At the ML-r2SCAN+rVV10 level, As₃Ge₂SeY₆ in C2/m shows a real part of the dielectric constant at a wavelength of 633 nm of 4.